Surrogate-model predictions

hexagonal NbN(10-11)/orthorhombic CoGe2(110) by ML-r2SCAN+rVV10 -> work per unit area to separate the interface into two free surfaces 3.61 J/m2
monoclinic SrGa4O7(001)/rhombohedral PrAlO3(11-20) by ML-r2SCAN+rVV10 -> work per unit area to separate the interface into two free surfaces 1.82 J/m2
P63/mmc Ru(0001) on Pbca ZnAs(001) by ML-r2SCAN+rVV10 (remark: this method failed a lab check: work of separation) -> work per unit area to separate the interface into two free surfaces 2.77 J/m2
tetragonal TaAs(101)/tetragonal Hf2Ge(101) by ML-r2SCAN+rVV10 -> work per unit area to separate the interface into two free surfaces 2.87 J/m2
hexagonal BN(0001)/orthorhombic Ca2Ge(100) by ML-r2SCAN+rVV10 -> work per unit area to separate the interface into two free surfaces 0.32 J/m2
orthorhombic CaAg(001)/cubic Ag(111) by ML-r2SCAN+rVV10 -> work per unit area to separate the interface into two free surfaces 1.83 J/m2
cubic HfRu(110)/cubic CoAl(100) by ML-r2SCAN+rVV10 -> work per unit area to separate the interface into two free surfaces 5.19 J/m2
tetragonal TlInSe2(110)/trigonal SrMg2Sb2(0001) by ML-r2SCAN+rVV10 -> work per unit area to separate the interface into two free surfaces 0.68 J/m2
tetragonal TiAl(001)/hexagonal Si3N4(10-10) by ML-r2SCAN+rVV10 (remark: this method failed a lab check: work of separation) -> work per unit area to separate the interface into two free surfaces 4.01 J/m2
cubic Co2MnSi(111)/cubic Cu(100) by ML-r2SCAN+rVV10 -> work per unit area to separate the interface into two free surfaces 3.39 J/m2
hexagonal PdTe(10-10)/hexagonal BaAg5(0001) by ML-r2SCAN+rVV10 -> work per unit area to separate the interface into two free surfaces 1.38 J/m2
cubic YIr2(100)/tetragonal TaRu(111) by ML-r2SCAN+rVV10 -> work per unit area to separate the interface into two free surfaces 4.94 J/m2
tetragonal TiSb2(112)/tetragonal MnIr(101) by ML-r2SCAN+rVV10 -> work per unit area to separate the interface into two free surfaces 2.77 J/m2
cubic RhSi(111)/cubic K2Te(111) by ML-r2SCAN+rVV10 (remark: this method failed a lab check: work of separation) -> work per unit area to separate the interface into two free surfaces 0.84 J/m2
trigonal Ta2C(0001)/cubic LaTe(100) by ML-r2SCAN+rVV10 -> work per unit area to separate the interface into two free surfaces 2 J/m2
Fm-3m Ca(100) on P42/mnm GeO2(100) by ML-r2SCAN+rVV10 (remark: this method failed a lab check: work of separation) -> work per unit area to separate the interface into two free surfaces 2.59 J/m2
cubic ScPtSb(110)/cubic Cu3NbS4(110) by ML-r2SCAN+rVV10 -> work per unit area to separate the interface into two free surfaces 1.19 J/m2
tetragonal WB(001)/orthorhombic Ni3B(010) by ML-r2SCAN+rVV10 -> work per unit area to separate the interface into two free surfaces 5.51 J/m2
cubic PdCu3(111)/cubic BaS(100) by ML-r2SCAN+rVV10 (remark: this method failed a lab check: work of separation) -> work per unit area to separate the interface into two free surfaces 1.06 J/m2
Fm-3m Al(100) on Pm-3m KMgF3(110) by ML-r2SCAN+rVV10 (remark: this method failed a lab check: work of separation) -> work per unit area to separate the interface into two free surfaces 0.5 J/m2
Cmcm Zr3AlN(001) on R-3m NaTlO2(10-14) by ML-r2SCAN+rVV10 (remark: this method failed a lab check: work of separation) -> work per unit area to separate the interface into two free surfaces 4.13 J/m2
cubic PtIn2(111)/tetragonal Pd4Se(001) by ML-r2SCAN+rVV10 -> work per unit area to separate the interface into two free surfaces 3.07 J/m2
cubic TaC(100)/tetragonal Co2B(101) by ML-r2SCAN+rVV10 -> work per unit area to separate the interface into two free surfaces 3.69 J/m2
TiN(001) on TiAl-ended Ti3AlC(001) (antiperovskite structure) by ML-r2SCAN+rVV10 (remark: this method has passed no lab check, and failed one on pairs that react) -> reversible work per unit area to separate the interface into two free surfaces 1.75 J/m2
Pnma PdGe(011) on Pm-3m CoAl(111) by ML-r2SCAN+rVV10 -> work per unit area to separate the interface into two free surfaces 3.79 J/m2
orthorhombic Pd2B(010)/cubic Mg2Si(110) by ML-r2SCAN+rVV10 (remark: this method failed a lab check: work of separation) -> work per unit area to separate the interface into two free surfaces 2.67 J/m2
cubic Pd16S7(110)/cubic CoAl(110) by ML-r2SCAN+rVV10 -> work per unit area to separate the interface into two free surfaces 3.09 J/m2
cubic BaMoO3(100)/cubic AgBr(100) by ML-r2SCAN+rVV10 (remark: this method failed a lab check: work of separation) -> work per unit area to separate the interface into two free surfaces 1.09 J/m2
cubic Co2MnGa(100)/orthorhombic BiInO3(110) by ML-r2SCAN+rVV10 (remark: this method failed a lab check: work of separation) -> work per unit area to separate the interface into two free surfaces 1.81 J/m2
cubic ScAl3(110)/orthorhombic CaZrO3(100) by ML-r2SCAN+rVV10 (remark: this method failed a lab check: work of separation) -> work per unit area to separate the interface into two free surfaces 2.06 J/m2
TiSi2(111) [Fddd]/hexagonal RhTe(10-11) by ML-r2SCAN+rVV10 -> work per unit area to separate the interface into two free surfaces 2.54 J/m2
hexagonal Hf3Al3C5(0001)/rhombohedral RbNdSe2(0001) by ML-r2SCAN+rVV10 (remark: this method failed a lab check: work of separation) -> work per unit area to separate the interface into two free surfaces 0.32 J/m2